These calculated values have been blurred a little, so none is exact.

Within the approximate HSE approximation, the binding energy for neutral defects (positive if bound) for substitutional O on the Se site complexed with a H interstitial in 2H-tungsten diselenide takes the value about -0.4 eV.
Approximate HSE binding energy for neutral defects (positive if bound) for Sr on Hf's site next to Sr on Hf's site in HfO2 (Pca21): -0.02 eV.
Using approximate HSE, we find that the binding energy for neutral defects (positive if bound) for substitutional Ta on the Hf site complexed with a Hf vacancy in ordered Hf0.5Zr0.5O2 (Pc, an ordered alloy) (remark: the host may rearrange around Ta_Hf–v_Hf(0); v_Hf(0) can rearrange into a lower defect; the host may rearrange around v_Hf(0); v_Hf can rearrange into a lower defect) is 3.56 eV.
The entry for substitutional Ga on the Ge site complexed with substitutional Sb on the Ge site in rutile germanium dioxide (P4_2/mnm) records the approximate HSE binding energy for neutral defects (positive if bound) as about 3.39 eV.
Density functional theory with approximate HSE puts the binding energy for neutral defects (positive if bound) for C on O's site next to W on Hf's site in monoclinic HfO2 (P21/c) (remark: C_O–W_Hf can rearrange into a lower defect) at about 4.27 eV.
In this work, the binding energy for neutral defects (positive if bound) for a Ge substitutional complexed with a Te substitutional in silicon at the approximate HSE level is about 0.30 eV.
Checked the approximate HSE binding energy for neutral defects (positive if bound) for N on S's site next to a vacancy of S in 2H-WS2 (P63/mmc) and got 0.2 eV.
Entry for substitutional N on the O site complexed with a Cu interstitial in monoclinic hafnium oxide: approximate HSE binding energy for neutral defects (positive if bound) = about 4.3 eV.
In the approximate HSE description of an Al substitutional complexed with a B substitutional in carbon (Fd-3m), the binding energy for neutral defects (positive if bound) is 2.37 eV.
System: substitutional Sn on the Ga site complexed with substitutional Ti on the Ga site in β-gallium oxide; functional: approximate HSE; binding energy for neutral defects (positive if bound): about -0.14 eV.
Checked the approximate HSE binding energy for neutral defects (positive if bound) for substitutional Mg on the B site complexed with a H interstitial in hexagonal boron nitride and got 4.92 eV.
Our approximate HSE estimate of the binding energy for neutral defects (positive if bound) for Mg on Zr's site next to Sc on Zr's site in monoclinic ZrO2 (P21/c) (remark: the host may rearrange around Mg_Zr–Sc_Zr(0)) is 0.94 eV.
Question: For substitutional Zn on the Al site complexed with substitutional Zn on the Al site in alpha-alumina (R-3c), what is the binding energy for neutral defects (positive if bound) in approximate HSE? Answer: about 0.28 eV.
Next is substitutional Hf on the In site complexed with substitutional Mo on the In site in bixbyite indium oxide, where approximate HSE puts the binding energy for neutral defects (positive if bound) at about -0.33 eV.
The approximate HSE value of the binding energy for neutral defects (positive if bound) for an Al substitutional complexed with a H interstitial in silicon is 1.71 eV.
Using approximate HSE, we find that the binding energy for neutral defects (positive if bound) for Ge on C's site next to Mg on C's site in C (Fd-3m) is about 2.68 eV.
The table lists the approximate HSE binding energy for neutral defects (positive if bound) for substitutional B on the Ga site complexed with a H interstitial in gallium arsenide as about 1.0 eV.
The predicted binding energy for neutral defects (positive if bound) for substitutional B on the Si site complexed with substitutional Ti on the Si site in β-silicon nitride (P6_3/m), using approximate HSE, is about -0.3 eV.
